Estimates for ideal, clean interfaces

CuInSe2(110) with a Hf3Si2(110) overlayer
functional: surrogate r2SCAN+rVV10
remark: this method failed a lab check: work of separation
W_sep: 2.84 J m⁻²

NdMg2(100) with an IrGe4(10-11) overlayer
functional: surrogate r2SCAN+rVV10
W_sep: 2.45 J m⁻²